ML estimates for materials that may not exist:

ML-r2SCAN+rVV10 with HSE06 band edges gives tetragonal SrNb4O6(001) on trirutile ZnSb2O6(100) (remark: this method failed a lab check) an electron barrier of -0.35 eV.
ML-r2SCAN gives Al at infinite dilution in bcc lanthanum a heat of solution from its element of -0.52 eV.
ML-r2SCAN predicts that Mo3C (I-43d, cubic) has a formation energy of 0.01 eV/atom.
ML-r2SCAN+rVV10 gives CdGaSbTe (R3m) (remark: without LO-TO splitting) a highest zone-center phonon frequency of 209 cm-1.
ML-r2SCAN gives the (1 1 1) surface of Mn3WReOsSi3 (Pmm2, orthorhombic) a surface energy of 2.33 J/m2.
ML-r2SCAN predicts that Cu3ScS3 (R3c, rhombohedral) (at 300 K) has an isotopically pure lattice thermal conductivity of 1.13 W/(m K).
ML-r2SCAN gives the (301) surface of Nb4Co4Si7 (I4/mmm) a work function of 4.58 eV.
ML-HSE06 with spin–orbit coupling predicts that the CdS0.0625Se0.9375/AlP0.125Sb0.875 heterojunction, coherently strained to (001)-oriented In0.25Al0.75Sb (remark: this method failed a lab check) has a hole barrier from the first layer into the second of -1.04 eV.
ML-r2SCAN predicts that K2GaSb2 (Pnma, orthorhombic) has a formation energy of -0.51 eV/atom.
ML-r2SCAN+rVV10 with HSE06 band edges gives rhombohedral Bi2Te2Se(0001) on a cubic ZnSe(110) substrate a valence offset (film less substrate) of 0.67 eV.
ML-r2SCAN gives the GaSb(110)–Nb4N5 interface an interface energy of 1.53 J/m².
ML-r2SCAN predicts that Sr5GeP2 (C2/c) has a mean linear thermal expansion at 300 K of 14.1 ppm/K.